Output of a DFT surrogate:

- TlNO3·3H2O [Cmcm]: ML-r²SCAN+rVV10 electron effective mass m* 1.1 m0
- Tl2Si4O9 [P63/m]: ML-r²SCAN+rVV10 and HSE06 static dielectric constant ε0 12
- Ge3TeSe2 [P3m1, trigonal], Ga on the Ge site: ML-HSE06 hybrid DFT (remark: further charges may be stable) (0/-1) CTL above the VBM 0.1 eV
- Ba(SCN)2 [C2/c, monoclinic], (310) facet, from the bulk band edges: ML-HSE06 hybrid DFT ionization potential (IP) 7.2 eV
- RbZn2(BO3)Cl2 [R32, rhombohedral], Se on the Zn site: ML-r²SCAN with HSE06 band edges (remark: further charges may be stable) (0/-1) CTL above the VBM 3.8 eV
- HfSe3 (001) on top of cubic HfO2 (110), lattice match 2: ML-r²SCAN+rVV10 (remark: this method failed a lab check) work of separation per unit area 0.5 J/m2
- Pd7Se2 [P21/c, monoclinic]: ML-DFT (PBEsol) ρ(300 K) 83 μΩ-cm
- SrTiN2 [Pnma]: ML-r2SCAN meta-GGA effective mass of holes 0.8 m0